interface of InP with Al0.3125Ga0.6875As0.125Sb0.875 grown on InAs(001) by ML-HSE06 + SOC (remark: this method failed a lab check) → VBO (InP relative to Al0.3125Ga0.6875As0.125Sb0.875) -0.68 eV
monoclinic sodium lithium silicide (Na2LiSi3) (space group C2/c, no. 15) by ML-HSE06 → predicted band gap 1.34 eV
monoclinic SrGeTeO6 (space group C2/c, no. 15), temperature: 300 by ML-r2SCAN → average lattice thermal conductivity κL at 300 K without isotope scattering (Boltzmann transport equation, r2SCAN) 8.7 W m⁻¹ K⁻¹
monoclinic PtTeO3 (space group P2_1/m, no. 11), V(O)^0 center, O-rich limit by ML-HSE06 → formation energy 2.41 eV